Crystal  Symmetry  Theory  E$_{coh}$ (SOC) [eV per atom]
TiZnTe6  C2/m  ML-r2SCAN+rVV10  2.89
Ca$_{3}$Ni$_{8}$Au  R3m  ML-r2SCAN  3.98
HfPtP  Pnma  ML-r2SCAN  5.99
Cr2Pd4Cu3  C2/m  ML-r2SCAN  4.08